Estimated by a model fitted to DFT

C2/m Nb6C5(021) on Pm-3m LaCd(100) by ML-r2SCAN+rVV10 -> work of separation W_sep 3.07 J/m²
P63/mmc Co(10-11) on I41/amd Sn(110) by ML-r2SCAN+rVV10 -> work of separation W_sep 2.54 J/m²
Fm-3m Ba2MgWO6(111) on R-3m Al4C3(0001) by ML-r2SCAN+rVV10 -> work of separation W_sep 1.11 J/m²
cubic silver(111)/tetragonal zirconium silicon sulfide (001) junction by ML-r2SCAN+rVV10 -> work of separation W_sep 0.93 J/m²
cubic copper(111)/cubic calcium(111) junction by ML-r2SCAN+rVV10 -> work of separation W_sep 2.26 J/m²
P42/mnm IrO2(100) on C2/m BaBiO3(010) by ML-r2SCAN+rVV10 (remark: this method failed a lab check: work of separation) -> work of separation W_sep 2.18 J/m²
tetragonal zirconium silicate (100)/tetragonal magnesium hydride (110) junction by ML-r2SCAN+rVV10 -> work of separation W_sep 0.97 J/m²
Pm-3m VRh3(110) on I-42d CuGaSe2(110) by ML-r2SCAN+rVV10 (remark: this method failed a lab check: work of separation) -> work of separation W_sep 2.57 J/m²